Estimates for ideal, clean interfaces

P4/mmm FePd(101) on Im-3m W(110)
functional: surrogate r²SCAN+rVV10
work of interfacial separation: 4.62 J/m2

P21/m Pt6Si5(001) on Im-3m Na(110)
functional: surrogate r²SCAN+rVV10
work of interfacial separation: 1.76 J/m2

P42/mnm TaO2(100) on Cmc21 MoP2(010)
functional: surrogate r²SCAN+rVV10
work of interfacial separation: 1.43 J/m2

I4/mmm NbPd3(112) grown on Fd-3m ZrW2(111)
functional: surrogate r²SCAN+rVV10
work of interfacial separation: 4.73 J/m2

Fd-3m SrPd2(100) grown on P4/nmm WO3(001)
functional: surrogate r²SCAN+rVV10
remark: this method failed a lab check: work of separation
work of interfacial separation: 2.34 J/m2

I4/mcm TiSb2(101) on Pm-3m NbIr3(100)
functional: surrogate r²SCAN+rVV10
work of interfacial separation: 3.97 J/m2

P6_3/mmc Zr(10-10) grown on Cmcm ZrGe2(010)
functional: surrogate r²SCAN+rVV10
work of interfacial separation: 3.96 J/m2

P6_3/mmc V2AlC(0001) grown on P-3m1 SrMg2Bi2(10-11)
functional: surrogate r²SCAN+rVV10
remark: this method failed a lab check: work of separation
work of interfacial separation: 1.92 J/m2

Fm-3m Ir2P(110) on Ia-3 Pr2O3(110)
functional: surrogate r²SCAN+rVV10
remark: this method failed a lab check: work of separation
work of interfacial separation: 2 J/m2

Fm-3m TiN(100) grown on F-43m GaSb(110)
functional: surrogate r²SCAN+rVV10
remark: this method failed a lab check: work of separation
work of interfacial separation: 0.73 J/m2

Cmce KO(010) grown on Imma Ca3GeO(121)
functional: surrogate r²SCAN+rVV10
work of interfacial separation: 0.73 J/m2

Fd-3m ZrW2(111) on P63/mmc Hf(0001)
functional: surrogate r²SCAN+rVV10
work of interfacial separation: 6.11 J/m2